Output of a DFT surrogate for known or invented materials (not first-principles results):

[ML-r2SCAN+rVV10] Cmcm Hf3AlN(001) on P63/mmc Hf(0001) (remark: this method failed a lab check): ideal work of separation (W_sep) = 3.62 J/m^2
[ML-r2SCAN+rVV10] Pnnm FeP2(101) on top of P6_3mc GaN(10-10) (remark: this method failed a lab check): ideal work of separation (W_sep) = 2.18 J/m^2
[ML-r2SCAN+rVV10] Fm-3m LiI(111) on top of Fm-3m SrSe(100) (remark: this method failed a lab check): ideal work of separation (W_sep) = 0.51 J/m^2
[ML-r2SCAN+rVV10] I222 Ag2BaSnSe4(001) on top of Fm-3m CaS(100) (remark: this method failed a lab check): ideal work of separation (W_sep) = 0.40 J/m^2
[ML-r2SCAN+rVV10] P6_3/mmc Zn(0001) on top of Pmc2_1 ScAlN2(110) [wurtzite (10-10)], fit 2 (remark: this method failed a lab check): ideal work of separation (W_sep) = 1.33 J/m^2
[ML-r2SCAN+rVV10] Im-3m Nb(111) on top of Cm B4C(010) (remark: this method failed a lab check): ideal work of separation (W_sep) = 4.85 J/m^2
[ML-r2SCAN+rVV10] C2 Ni5Ge3(100) on top of Amm2 BaTiO3(010) (remark: this method failed a lab check): ideal work of separation (W_sep) = 1.27 J/m^2
[ML-r2SCAN+rVV10] Fm-3m Cs2ZrCl6(111) on top of P4_2/nmc Zn3P2(001) (remark: this method failed a lab check): ideal work of separation (W_sep) = 0.29 J/m^2
[ML-r2SCAN+rVV10] P-3m1 MgO2H2(0001) on top of Cmce BaB2Se6(001) (remark: this method failed a lab check): ideal work of separation (W_sep) = 0.18 J/m^2
[ML-r2SCAN+rVV10] R-3m KLaTe2(0001) on top of P4/mmm NbRu(101) (remark: this method failed a lab check): ideal work of separation (W_sep) = 0.48 J/m^2
[ML-r2SCAN+rVV10] P6/mmm TaB2(10-11) on I4/mcm Co2B(101) (remark: this method failed a lab check): ideal work of separation (W_sep) = 4.14 J/m^2
[ML-r2SCAN+rVV10] P6_3/mmc Ti2InN(0001) on top of P-3m1 La2O2Se(0001) (remark: this method failed a lab check): ideal work of separation (W_sep) = 2.09 J/m^2
[ML-r2SCAN+rVV10] Fm-3m NaI(110) on top of P4_2/mnm ZnF2(100) (remark: this method failed a lab check): ideal work of separation (W_sep) = 0.56 J/m^2
[ML-r2SCAN+rVV10] P-43m Cu3VSe4(110) on top of P6_3cm YInO3(10-10) (remark: this method failed a lab check): ideal work of separation (W_sep) = 1.02 J/m^2
[ML-r2SCAN+rVV10] Fd-3m C(111) on top of Fm-3m MgS(100) (remark: this method failed a lab check): ideal work of separation (W_sep) = 2.01 J/m^2
[ML-r2SCAN+rVV10] P63/mmc Cr2AlC(10-10) on Pa-3 RuSe2(100) (remark: this method failed a lab check): ideal work of separation (W_sep) = 1.50 J/m^2
[ML-r2SCAN+rVV10] Pm-3m ZrRu(100) on P42/mnm ZnF2(100) (remark: this method failed a lab check): ideal work of separation (W_sep) = 2.46 J/m^2
[ML-r2SCAN+rVV10] I4/mmm Mn2Au(001) on Pm-3m TlBr(110) (remark: this method failed a lab check): ideal work of separation (W_sep) = 0.95 J/m^2
[ML-r2SCAN+rVV10] P-3m1 Ba3MgNb2O9(01-11) on P63/mmc MoSe2(0001), fit 2 (remark: this method failed a lab check): ideal work of separation (W_sep) = 0.51 J/m^2
[ML-r2SCAN+rVV10] Fddd TiSi2(001) on top of Pnma PtGe(101) (remark: this method failed a lab check): ideal work of separation (W_sep) = 2.94 J/m^2
[ML-r2SCAN+rVV10] P4_2/mnm RuO2(100) on top of Cm InGa3N4(010) [wurtzite (11-20)] (remark: this method failed a lab check): ideal work of separation (W_sep) = 1.67 J/m^2
[ML-r2SCAN+rVV10] Pna21 ZnSiN2(010) on I41/a CaWO4(101) (remark: this method failed a lab check): ideal work of separation (W_sep) = 1.02 J/m^2
[ML-r2SCAN+rVV10] P-3m1 SrMg2Sb2(10-11) on top of F-43m BAs(110) (remark: this method failed a lab check): ideal work of separation (W_sep) = 0.49 J/m^2
[ML-r2SCAN+rVV10] Fm-3m LaH2(110) on top of I-42d CuGaSe2(101), fit 2 (remark: this method failed a lab check): ideal work of separation (W_sep) = 1.54 J/m^2